Surrogate-model predictions for materials that may not exist.

ML-r2SCAN with HSE06 band edges run on V3Rh on CdS(0001) (remark: this method failed a lab check) finished: EF − Ev at the interface = 2.38 eV